Estimates, from a fitted model

# ML-estimated melting point [K]; ML-estimated highest Γ-point phonon frequency [cm⁻¹]; ML-estimated formation enthalpy [eV per atom]; ML-estimated bulk modulus [GPa]; ML-estimated volume per atom [Å³]
LuBr₃: 1200 210 -2.1 17.7 33.2
Be13Y: 1900 860 -0.18 115 9.54
BaP: 1500 370 -1.2 37.3 33.2
Na₃GaF₆ (No. 87): 1200 570 -3.1 47.0 12.43
AsBr₃O: 330 770 -0.61 9.9 28.3
EuCs₃Cl₆: 970 250 -2.4 14.7 38.3
Rb₁.₃Cs₀.₇: 330 130 -0.04 2.29 98.3
Tl₃TbCl₆: 770 230 -1.7 20.4 30.3
Cd2EuGe2Zn: 990 210 -0.37 54 22.0
Be₀.₃Pt₀.₇: 1700 410 -0.48 254 12.95
PbI₄: 520 160 -0.32 10.8 44.2
ErTeI: 1500 170 -1.5 22.0 37.1
AuBi(PSe₃)₂ (No. 148): 830 470 -0.20 33.0 25.3
K₂ZrI₆: 900 200 -1.4 11.7 41.4
KHoO2: 2200 470 -3.1 86 15.94
Ca₂MgGe₂O₇: 1600 840 -2.7 90 13.57
InSn₅: 480 120 -0.04 48.2 27.1
B₂S: 1900 1100 -0.43 128 10.70
In₂Rh₃Se₂: 1300 270 -0.49 97 18.61
NaMg₃H₇: 850 1500 -0.23 40.1 10.81
Sr3W2O9: 1700 920 -2.9 96 13.16
Er₂₆Al₉Ru₈: 1300 280 -0.48 79 23.4
EuAuS: 1500 240 -1.4 61 23.5
ZrGe (No. 129): 2200 260 -0.9 127 18.70